Provenance: each value below was estimated by a machine-learned model emulating the named method, and none was calculated or measured. Some random noise has been added.

Estimated r2SCAN puts the segregation energy (best interface site versus semiconductor bulk, negative values favour pile-up) for one Hf atom in an interstitial position at the Ge(111) face beneath a layer of Mo (remark: an idealized interface) at -2.9 eV.
In the case of the O monovacancy next to Zr occupying one Sn site in SnO2 (remark: all defects neutral), the binding energy from estimated HSE06 is 0.2 eV.
Note on a film of In(101) on Ta2C(0001) (anti-CdI2 structure) with P at 8.0 atoms per nm² at the interface (remark: this method has passed no lab check, and failed one on pairs that react): work of separation (relaxed separated slabs minus the joined interface, per unit area, with the impurity on its preferred side) with estimated r2SCAN+rVV10 is 1.4 J/m2.
In estimated HSE06, the pair binding energy associated with one Cl atom in an interstitial position captured by the V_P defect in InP (remark: all defects neutral) is 3.96 eV.
The predicted interface segregation energy for WSi2 (MoSi2 type) on Si(001) with Mg occupying one Si site at the interface (remark: an idealized interface), using estimated r2SCAN, is about -2.38 eV.
If estimated r2SCAN is used for one Zn atom in an interstitial position placed at the Ti2Pd-on-Ge(110) interface (remark: an idealized interface), the resulting segregation energy (dopant energy at the best interface site minus that inside the semiconductor) is -2.2 eV.
Estimated relaxed work of adhesion for the Cr(110)/orthorhombic perovskite-type LaScO3(100) junction incorporating O at 0.12 monolayer coverage (remark: not checked against measurements) (estimated r2SCAN): 1.9 J/m2.
Estimated r2SCAN | a substitutional Sn atom at the interface of Si(001) with an overlayer of Ca5Ge3 (relaxed from COD 1525750) (remark: an idealized interface) | bulk-to-interface segregation energy | -0.5 eV
With the estimated HSE06 functional, the pair binding strength (energy by which the neutral pair lies below its separate neutral constituents) for SiGe, ordered as zinc blende (the real alloy is random) containing Co substituting for Si and the C_Ge substitutional defect as nearest neighbours works out to 0.5 eV.
Applied to ZrO2(101) (tetragonal zirconia structure) coated with Ni(111), with 0.56 ML of Cl at the boundary (remark: this method failed a lab check: a work of adhesion's change between two substrates), estimated r2SCAN+rVV10 gives the work of separation as 0.9 J/m2.
